Estimated by a model fitted to DFT

Formula & System & Method & Remark & Result \\
\hline
monoclinic HfO2 & manganese atom at an interstitial site beside substitutional tungsten on the hafnium sublattice & ML-HSE06 & shallow levels aren't counted & 0/-1 level relative to the VBM 4.28 eV \\
4H-SiC & V_Si-Na_i pair & ML-estimated HSE06 & shallow levels aren't counted & transition level above valence band (+1/0) 0.35 eV \\